These calculated values have been blurred a little, so none is exact.

Approximate r2SCAN+rVV10 with HSE06 band edges valence band offset E_v(HfS₂) − E_v(LaOCl) for LaOCl on HfS2 (remark: this method failed a lab check: barrier for holes): about 1.05 eV.
This section concerns the Ti₃Ga–silicon(111) interface (remark: this method failed its lab check), whose Schottky barrier Φ_p in approximate r2SCAN with HSE06 band edges is 0.7 eV.
Entry for Cr migration by the vacancy mechanism in Ag (Fm-3m, fcc, on Ag's site, paired with a vacancy of Ag): approximate r²SCAN E_f^vac = about 0.6 eV.
Evaluating the Schottky barrier Φ_p for a film of hcp osmium(101̄0) on cubic barium zirconate (100) (remark: this method failed a lab check: a barrier's change between two metals on one substrate) with approximate r2SCAN+rVV10 with HSE06 band edges gives 2.58 eV.
The value we adopt for the approximate r²SCAN pairing energy (positive = bound) for (V_O-Hᵢ)[3+] formed from V_O[2+] + Hᵢ[1+] of a vacancy of O next to interstitial H in wurtzite ZnO (P63mc) is about -0.4 eV.
For a system consisting of the Si_B–V_B complex in cubic boron nitride, the approximate r²SCAN lowest energy found relative to the nearest-neighbour configuration for defects 3.61 Å apart in charge state -2 is about 0.95 eV.
Approximate HSE06 puts the pairing energy (positive = bound) for neutral pair from neutral constituents for the C_Si–C_Si complex in silicon at -1.13 eV.
Evaluating the conduction band offset E_c(PtSSe) − E_c(SnSb₂Te₄) for a PtSSe/SnSb₂Te₄ van der Waals heterostructure with approximate r2SCAN+rVV10 with HSE06 band edges gives 0.9 eV.
The metastable (0/1+) defect level below the bottom of the conduction band that approximate HSE06 assigns to interstitial H next to interstitial H in h-BN (P63/mmc) is 5.4 eV.
Using approximate r2SCAN+rVV10 with HSE06 band edges, we find that the valence band offset E_v(WSSe) − E_v(Sb₂Te₃) for an antimony telluride/WSSe van der Waals heterostructure (remark: this method failed a lab check: barrier for holes) is -0.21 eV.
The approximate r²SCAN prediction for the segregation energy E_seg from the GaN interior of Cu_i at the Al₀.₂₅Ga₀.₇₅N/GaN(0001) heterointerface (2.85×10¹⁴ per cm²) is about -0.06 eV.
In approximate r²SCAN, the work of separation W_sep without relaxation associated with a film of crystalline HfTi on a-ZrO₂, with 4.5 O/nm² at the interface (remark: a learned potential made the glass) is about 4.7 J m-2.
What does approximate r²SCAN give for the lowest energy found relative to the nearest-neighbour configuration for defects 4.7 Å apart in charge state +1 of the Li_Mg–V_O complex in magnesium oxide? 0.74 eV.
When the Ru (101̄5) GB co-doped with S (interstitial position 3) and C (large-volume substitutional position) is treated with approximate r²SCAN, the mean segregation energy ΔE_seg per point defect is -1.58 eV.
Result for Cl on O's site next to N on O's site in alpha-Al2O3 (R-3c), approximate PBE0 level, pairing energy (positive = bound) for (Cl_O-N_O)[1+] formed from Cl_O[1+] + N_O[0]: 0.45 eV.
Evaluating the change in electron Schottky barrier height for the B impurity occupying Si site 2 in the amorphous Ti₀.₅₀Si₀.₅₀ contact film on Si (sample 14, neighbouring atoms: 4 Ti and 2 Si) with approximate r2SCAN (VASP, relaxed) gives 0.09 eV.
In approximate r2SCAN+rVV10, the interfacial work of separation associated with Pbcn Mo2C(010) on P3221 SiO2(10-10) (remark: this method failed a lab check: work of separation) is about 3.4 J m-2.
What does approximate r²SCAN give for the impurity-vacancy binding energy (positive for attraction) of vacancy-mediated molybdenum diffusion on the platinum sublattice in platinum? about 0.1 eV.
